HfPd$_5$Sn (No. 123) by ML-DFT-r2SCAN => formation energy from the elements -0.70 eV per atom
melt-quenched amorphous Mg$_{37}$Sb$_{29}$Te$_{19}$Se$_{15}$ (at.%) by ML-r²SCAN+rVV10 (remark: a learned potential made the glass) => E-modulus 38.7 GPa
Sb$_{16}$Ru$_7$Pt (No. 164) by ML-DFT-r2SCAN => shear modulus G 74 GPa
Ru(0001) on LaGaO3(010) (orthorhombic perovskite structure) by ML-r²SCAN+rVV10 with HSE06 band edges => electron Schottky barrier 2.76 eV
Zr$_3$Cu$_4$Ni$_6$ (No. 139) by ML-DFT-r2SCAN (remark: without LO-TO splitting) => top zone-centre optical mode 278 cm⁻¹
CaTaVO$_6$ (No. 149), (0001) surface plane by ML-DFT-r2SCAN => surface energy σ 0.73 J m⁻²
Li$_6$Nd(BO$_3$)$_3$ (No. 14) by ML-DFT-PBEsol => formation energy from the elements -2.52 eV per atom
Cu$_2$Zr$_7$O$_{16}$ (No. 70), Mg-on-Zr substitution by ML-DFT-HSE06 (remark: further charges may be stable) => acceptor ionization energy (0/−) 0.57 eV
K$_2$LiAmI$_6$ (No. 225) by ML-DFT-HSE06 => estimated band gap 1.42 eV
Ca$_3$Au$_2$Cd$_3$ (No. 189) by ML-DFT-r2SCAN => resistivity ρ at 300 K 20.8 μΩ·cm
Ca$_5$Si$_3$ (No. 193) by ML-DFT-r2SCAN => average linear thermal expansion coefficient at 300 K 14.7 10⁻⁶/K
YScS$_3$ (No. 63) by ML-r²SCAN+rVV10 => shear modulus G 44.1 GPa
Hf$_4$AlC$_2$Te (No. 187), (0001) surface plane by an ML model of the study of adsorption in HSE06 (starting from r²SCAN's structures) => O adsorption energy (HSE06) -3.07 eV
K3LaAs2 (Ibam) by ML-DFT-r2SCAN => formation energy from the elements -0.87 eV per atom
amorphous Zn56S16Ga16Si12 oxide by ML-r²SCAN+rVV10 (remark: a learned potential made the glass) => E-modulus 78 GPa
ordered Al$_6$In$_{1.5}$Ga$_{1.5}$Mo (No. 148) by ML-DFT-r2SCAN => formation energy from the elements -0.01 eV per atom